Approximate values from a learned model.

ML-r2SCAN run on Y3Zn22In2Ga3Pt3 in No. 198, neutral vacant yttrium site, Y-rich finished: defect formation enthalpy ΔHf = 3.15 eV
ML-r2SCAN run on Mg2TeO4 in I41/acd, neutral Mg vacancy, Mg-rich finished: defect formation enthalpy ΔHf = 7.88 eV
ML-r2SCAN run on C6H8N4O2 in No. 14, neutral vacant oxygen site, O-rich finished: defect formation enthalpy ΔHf = 3.21 eV
ML-r2SCAN run on yttrium aluminum germanide (Y2AlGe2) in No. 71, neutral vacant yttrium site, Y-rich finished: defect formation enthalpy ΔHf = 3.15 eV